ML-HSE06 hybrid DFT gives BaGa$_{2}$O$_{4}$ (barium gallate) (Fd-3m) a predicted direct band gap of 4.20 eV.